Surrogate-model predictions for possibly hypothetical materials:

junction between GeSn (Sn content 12.5%) and SiGe (Ge content 50%), (001) orientation, at the in-plane lattice constant of GaAs by ML-HSE06 with spin–orbit coupling (remark: this method failed a lab check) => barrier height for holes going from Ge$_{0.875}$Sn$_{0.125}$ to Si$_{0.5}$Ge$_{0.5}$ 0.61 eV
a-Sb-Se (47 at.% Se, balance Sb) by ML-r²SCAN+D3 (remark: a learned potential made the glass) => formation energy -0.11 eV per atom
RbAsF$_{6}$ (space group R-3, rhombohedral) by ML-DFT (r2SCAN) => effective mass of electrons 0.86 m_e
a-Si$_{24.6}$Sc$_{11.6}$O$_{58}$N$_{5.7}$ by an ML model of a learned potential => density (d) 2.71 g/cm³
LiLa2FeO6 (space group R-3) by ML-r²SCAN+U (remark: without LO-TO splitting) => highest phonon wavenumber at q = 0 (without LO–TO splitting) 684 1/cm
Mg$_{4}$Al$_{2}$Te$_{7}$ (space group Cc, monoclinic), Te-on-Mg antisite (TeMg) by ML-r²SCAN+rVV10 with HSE06 band edges (remark: further charges may be stable) => (0/-) defect level above the top of the valence band 1.59 eV
junction between lead zirconate and potassium niobate, (001) orientation, at the in-plane lattice constant of SrTiO$_{3}$ by an ML model of a dielectric-dependent hybrid with spin–orbit coupling (remark: this method failed a lab check) => barrier height for holes going from PbZrO$_{3}$ to KNbO$_{3}$ 0.99 eV
Na$_{3}$In$_{2}$RhO$_{6}$ (space group P4bm, tetragonal) by ML-DFT (r2SCAN) => m$_{h}$* 5.4 m_e